Within ML-r2SCAN with HSE06 band edges, TaC on top of AlSb(001) (remark: this method failed a lab check) is found to have a hole barrier of 0.67 eV.
Within ML-r2SCAN with HSE06 band edges, NbRh on top of Ge(111) (remark: this method failed a lab check) is found to have a hole barrier of 0.06 eV.
CuAl on top of InGaP2(001) was studied in ML-r2SCAN with HSE06 band edges (remark: this method failed a lab check), where its hole barrier equals 0.96 eV.
La3Se4 on c-BN(110) was studied in ML-r2SCAN with HSE06 band edges (remark: this method failed a lab check), where its hole barrier equals 3.79 eV.
ErAu on top of GaN(000-1) was studied in ML-r2SCAN with HSE06 band edges (remark: this method failed a lab check; 4f levels left out), where its hole barrier equals 2.58 eV.
Within ML-r2SCAN with HSE06 band edges, MgB2 on top of ZnO(000-1) (remark: this method failed a lab check) is found to have a hole barrier of 2.62 eV.
ScNiGa2 on top of CdTe(110) was studied in ML-r2SCAN with HSE06 band edges (remark: this method failed a lab check), where its hole barrier equals 1.28 eV.
Within ML-r2SCAN with HSE06 band edges, ScRh on top of 3C-SiC(001) (remark: this method failed a lab check) is found to have a hole barrier of 1.71 eV.
Within ML-r2SCAN with HSE06 band edges, HfAl3 on top of c-BN(110) (remark: this method failed a lab check) is found to have a hole barrier of 3.02 eV.
ScGa2 on top of β-Ga2O3(100) was studied in ML-r2SCAN with HSE06 band edges (remark: this method failed a lab check), where its hole barrier equals 4.16 eV.
Within ML-r2SCAN with HSE06 band edges, ErSi on top of F-terminated diamond(110) (remark: this method failed a lab check; 4f levels left out) is found to have a hole barrier of 4.56 eV.
Within ML-r2SCAN with HSE06 band edges, NbB on ZnS(110) (remark: this method failed a lab check) is found to have a hole barrier of 2.13 eV.
Within ML-r2SCAN with HSE06 band edges, AuCu on top of Si(111) (remark: this method failed a lab check) is found to have a hole barrier of 0.44 eV.
NbPd3 on top of Ga2AsP(110) was studied in ML-r2SCAN with HSE06 band edges (remark: this method failed a lab check), where its hole barrier equals 0.77 eV.
LaRh3 on top of InAs(110) was studied in ML-r2SCAN with HSE06 band edges (remark: this method failed a lab check), where its hole barrier equals 0.73 eV.
Within ML-r2SCAN with HSE06 band edges, RhTe on top of Si(111), with As segregation (remark: this method failed a lab check) is found to have a hole barrier of 0.69 eV.
Within ML-r2SCAN with HSE06 band edges, Cr3Si on GaN(000-1) (remark: this method failed a lab check) is found to have a hole barrier of 2.54 eV.
Within ML-r2SCAN with HSE06 band edges, Pd2B on 6H-SiC(000-1) (remark: this method failed a lab check) is found to have a hole barrier of 2.02 eV.
NbN on top of CdSe(0001) was studied in ML-r2SCAN with HSE06 band edges (remark: this method failed a lab check), where its hole barrier equals 1.68 eV.
Within ML-r2SCAN with HSE06 band edges, Au3Cu on top of AlGaAs2(110) (remark: this method failed a lab check) is found to have a hole barrier of 0.67 eV.
ScH2 on top of Si(111) was studied in ML-r2SCAN with HSE06 band edges (remark: this method failed a lab check), where its hole barrier equals 0.89 eV.
Nb3In on top of InGaAs2(110) was studied in ML-r2SCAN with HSE06 band edges (remark: this method failed a lab check), where its hole barrier equals 0.60 eV.
Within ML-r2SCAN with HSE06 band edges, CaAg on CdS(0001) (remark: this method failed a lab check) is found to have a hole barrier of 2.51 eV.
Within ML-r2SCAN with HSE06 band edges, Hf4CuSi4 on c-BN(001) (remark: this method failed a lab check) is found to have a hole barrier of 2.72 eV.
VNi2 on top of Si(111), with In segregation was studied in ML-r2SCAN with HSE06 band edges (remark: this method failed a lab check), where its hole barrier equals 0.56 eV.
Within ML-r2SCAN with HSE06 band edges, Ti3Pt on top of c-BN(001) (remark: this method failed a lab check) is found to have a hole barrier of 2.60 eV.
VNi2 on Ge(111) was studied in ML-r2SCAN with HSE06 band edges (remark: this method failed a lab check), where its hole barrier equals 0.02 eV.
Ir2Si on top of InGaP2(001) was studied in ML-r2SCAN with HSE06 band edges (remark: this method failed a lab check), where its hole barrier equals 0.87 eV.
Within ML-r2SCAN with HSE06 band edges, ZrRh3 on top of InGaP2(110) (remark: this method failed a lab check) is found to have a hole barrier of 0.91 eV.
PtSn2 on top of Si(001) was studied in ML-r2SCAN with HSE06 band edges (remark: this method failed a lab check), where its hole barrier equals 0.43 eV.
Within ML-r2SCAN with HSE06 band edges, ZrPd3 on InAs(110) (remark: this method failed a lab check) is found to have a hole barrier of 0.65 eV.
Within ML-r2SCAN with HSE06 band edges, CuAl2 on top of 3C-SiC(110) (remark: this method failed a lab check) is found to have a hole barrier of 1.51 eV.